Estimates, from a fitted model

Columns: ML-estimated band gap [electronvolts]; ML-estimated formation energy [eV/atom]; ML-estimated coefficient of thermal expansion [10⁻⁶/K]; ML-estimated volume per atom [Å³]; ML-estimated modulus of compression [GPa]
AlS9SbSm4: 2.22, -1.8, 12, 23, 62
Cr0.1Pb0.9Te0.75Se0.25: 0.25, -0.38, 19, 31, 40.2
I4O12Se (P-1, No. 2): 3.57, -0.39, 28, 15.4, 33.6
TiMn2S5.94O0.06: 1.03, -1.0, 14, 18.6, 47.2
BrLa6N3O4: 2.75, -2.8, 11, 19.0, 88
BaGe6N8: 2.91, -0.37, 5.0, 13.8, 129
AgCs3Mo2O8: 3.46, -2.0, 26, 20, 28.6
K2Cd0.01Hg0.99Te2: 1.91, -0.8, 29, 38, 16.6